Estimated by a model fitted to DFT

[estimated r2SCAN+rVV10] P63/mmc TiSe(10-10) on Im-3m V(100): interface separation energy = 2.87 J/m²
[estimated r2SCAN+rVV10] CuAl(001) (C2/m) on top of ScAlN2(110) (Pmc2_1) [wurtzite (10-10)] (remark: this method failed a lab check: work of separation): interface separation energy = 1.95 J/m²
[estimated r2SCAN+rVV10] Ti2O3(0001) (R-3c) on top of Zr2Ni(110) (I4/mcm): interface separation energy = 3.79 J/m²
[estimated r2SCAN+rVV10] ZnTiO3(0001) (R-3) on top of RbSmSe2(0001) (R-3m): interface separation energy = 0.47 J/m²
[estimated r2SCAN+rVV10] SrHg(110) (Pm-3m) on top of CuBr(110) (F-43m) (remark: this method failed a lab check: work of separation): interface separation energy = 1.28 J/m²
[estimated r2SCAN+rVV10] HfMo2(111) (Fd-3m) on top of MgF2(101) (P4_2/mnm) (remark: this method failed a lab check: work of separation): interface separation energy = 1.22 J/m²
[estimated r2SCAN+rVV10] TaN(10-11) (P-6m2) on top of Li3Sb(110) (Fm-3m) (remark: this method failed a lab check: work of separation): interface separation energy = 1.96 J/m²
[estimated r2SCAN+rVV10] Pb(111) (Fm-3m) on top of Ti3B4(001) (Immm): interface separation energy = 2.12 J/m²
[estimated r2SCAN+rVV10] PrB6(111) (Pm-3m) on top of NbP(101) (I4_1md): interface separation energy = 1.95 J/m²
[estimated r2SCAN+rVV10] P4/nmm LaSF(001) on Pnma LaYO3(100): interface separation energy = 1.02 J/m²
[estimated r2SCAN+rVV10] ZrMo2(110) (Fd-3m) on top of Sc3InN(110) (Pm-3m): interface separation energy = 3.1 J/m²
[estimated r2SCAN+rVV10] Fd-3m PrMg2(111) on Fm-3m Ag(100): interface separation energy = 1.95 J/m²